ML estimates for possibly hypothetical materials (not first-principles results)

Calculations on C at the As position (C_As) in SnMg2SiAs4 [I-4] with ML-r2SCAN+rVV10 with HSE06 band edges (remark: further charges may be stable) yield a (0/−) defect level above the top of the valence band of 0.11 eV.

Calculations on an Ag(111) coating on CeO2(111) with ML-r2SCAN+rVV10 with HSE06 band edges yield a Schottky barrier height for electrons of 0.84 eV.

Calculations on the bismuth copper sulfide Bi5CuS8 [F-43m] with ML-r2SCAN+rVV10 yield a heat of formation of -0.34 eV per atom.

With ML-r2SCAN with hybrid band edges, we obtain for the a-Zr0.9Hf0.1O2–GaN interface (remark: a learned potential made the glass; this method failed a lab check) a barrier height for electrons going from GaN to Zr0.9Hf0.1O2 of 1.33 eV.